Properties predicted by machine learning (not first-principles results)

The (113) surface of HfZr6Nb in Amm2 was studied in an ML model of the study of adsorption in HSE06+D4 (starting from r2SCAN+rVV10's structures), where its ΔE_ads of C (HSE06-D4) equals -0.20 eV.